tetragonal ZnBeSe₂ in P-4m2 by ML-DFT (r2SCAN) (remark: without LO-TO splitting) => maximum zone-center phonon frequency (no LO-TO splitting) 508 cm^-1
triclinic Mg₅Be₂VN₆ in P-1, (100) face by ML-DFT (r2SCAN) => surface energy 1.18 J/m²
ZnₓCd₁₋ₓS (x = 0.4375)/In₀.₃₇₅Al₀.₅Ga₀.₁₂₅As₀.₉₃₇₅P₀.₀₆₂₅ heterojunction, strained to GaAs (001) by ML-HSE06 + spin-orbit coupling (remark: this method failed a lab check) => CBO (In₀.₃₇₅Al₀.₅Ga₀.₁₂₅As₀.₉₃₇₅P₀.₀₆₂₅ − Zn₀.₄₃₇₅Cd₀.₅₆₂₅S) 0.49 eV
tetragonal Sr₈P₅Br in I-4 by ML-r2SCAN+rVV10 => estimated energy band gap 1.87 eV
rhombohedral Mg₃P₂O₈ in R-3m, chromium on the magnesium site (CrMg) by ML-r2SCAN with HSE06 band edges (remark: further charges may be stable) => (0/−) charge transition level above the VBM 6.64 eV
InAl3Sb4 in I-42m, (001) surface by ML-DFT (r2SCAN) => ionisation energy 5.05 eV
orthorhombic La₄Ti₃O₁₂ in P222₁ by ML-r2SCANh => estimated energy band gap 4.08 eV
tetragonal CuPtSbSe₃ in P4/n by ML-HSEsol (remark: without LO-TO splitting) => maximum zone-center phonon frequency (no LO-TO splitting) 247 cm^-1
hexagonal Ta₇Ru₆P₈ in P6/m, Pᵢ migration, path: the easiest by ML-r2SCAN on a learned potential's paths => migration energy ΔE_m 1.30 eV
Fm-3m aluminum (100) on top of P6₃/mmc hafnium (0001), coincidence cell 2 by ML-r2SCAN+rVV10 (remark: this method failed a lab check) => W_sep 3.57 J/m²
tin monoxide monolayer on a cobalt disilicide (111) electrode by ML-r2SCAN+rVV10 => unrelaxed interfacial cleavage energy 1.21 J/m²
Au3TcN4 in Pmn21, (230) surface by ML-DFT (r2SCAN) => workfunction 5.39 eV